These calculated values have been blurred a little, so none is exact

approximate HSE06 run on 2H-MoS2 (P6_3/mmc, no. 194), Cl_S–N_S center finished: Eb (EF = Ev + Eg/2, > 0 is attractive) = 0.53 eV
approximate HSE06 run on α-Al2O3 (R-3c, no. 167), Zn_Al–Zn_Al center finished: Eb ((Zn_Al–Zn_Al)′′ from Zn_Al′ + Zn_Al′, > 0 is attractive) = -0.21 eV